Machine-learning estimates, not calculations

Task: estimate the estimated r2SCAN result for Ta migration by the interstitial mechanism in SiC in F-43m (3C, charge +2).
Answer: migration barrier 1.79 eV